crystal; space group; method; bulk modulus B_0 [GPa]
Li₂Cr₂CuPd₂O₉; Pm, no. 6; ML-r2SCAN+U; 142
CrMo₂Se₄Te₂; Pc, no. 7; ML-r2SCAN+rVV10; 42.3
Ca₂Ag₃Ga; Pmm2, no. 25; ML-r²SCAN; 50.9
InAu2Al9; P6/mmm; ML-r²SCAN; 88